Approximate values from a learned model (not first-principles results).

compound & symmetry & method & RMS Fermi velocity [×10⁵ m/s] \\
\hline
Fe(InO3)2 & P-3 & ML-r2SCAN+U+rVV10 & 1.6 \\
La2YNi4Ge3 & P-4m2 & ML-r2SCAN meta-GGA & 3.0 \\
Au7PdLu3 & C2/m & ML-r2SCAN meta-GGA & 6.4 \\
La2MgZn4Sn3 & I-4m2 & ML-r2SCAN meta-GGA & 5.1 \\
Ho2Ir2Cu & Immm & ML-r2SCAN meta-GGA & 4.7 \\
Sn3MoTe2O2S4 & P3m1 & ML-r2SCAN+rVV10 & 2.3 \\
Ta3NiO & Cmcm & ML-r2SCAN meta-GGA & 2.9 \\
La2Pd3Ge2 & C2/m & ML-r2SCAN meta-GGA & 4.4 \\
LaHfGe & P2/m & ML-r2SCAN meta-GGA & 3.1 \\
FeCu4ZnAg2 & P4/mmm & ML-r2SCAN meta-GGA & 6.7 \\
La3Sc2Al3O5 & R-3m & ML-r2SCAN meta-GGA & 4.0 \\
Sr2Ni3PtP4 & P-4m2 & ML-r2SCAN meta-GGA & 4.1 \\
Zr3Rh2Zn & P4/mmm & ML-r2SCAN meta-GGA & 4.5 \\
DyAg4In & F-43m & ML-r2SCAN meta-GGA & 4.1 \\
CaLa4Co & P2_1/m & ML-r2SCAN meta-GGA & 2.3 \\
Pd2CaGa & P4/mmm & ML-r2SCAN meta-GGA & 7.9 \\
CuAlTiBi4 & Imma & ML-r2SCAN meta-GGA & 5.5 \\
YIn3Pd4W4 & P6_3/mcm & ML-r2SCAN meta-GGA & 3.7 \\
Ni5Pt4Au & P4/mmm & ML-r2SCAN meta-GGA & 4.2 \\
Al2RhSi & Amm2 & ML-r2SCAN meta-GGA & 8 \\
Ag2Mg4Ga & C2/m & ML-r2SCAN meta-GGA & 10 \\
NiRhTe6 & R-3 & ML-r2SCAN meta-GGA & 5.0 \\
CuNiGa6 & C2/m & ML-r2SCAN meta-GGA & 9 \\
Sc4Pd3Sn & R-3m & ML-r2SCAN meta-GGA & 4.4 \\
La5Cu5Te4PSe3 & I4/mmm & ML-r2SCAN+rVV10 & 4.8 \\
Mg6ZrMnGa3 & P-42m & ML-r2SCAN meta-GGA & 4.5 \\
Co4PdPt4 & I4/mmm & ML-r2SCAN meta-GGA & 4.7 \\
Sr3PdPt6B2 & P-3m1 & ML-r2SCAN meta-GGA & 5.4 \\
MgPd5Au2 & I4/mmm & ML-r2SCAN meta-GGA & 4.5 \\
TmFe8Si4 & I4/mmm & ML-r2SCAN meta-GGA & 2.9 \\
HfFeCoGe & F-43m & ML-r2SCAN meta-GGA & 4.8 \\
Sr2Co4ZnGe3 & P-4m2 & ML-r2SCAN meta-GGA & 2.5 \\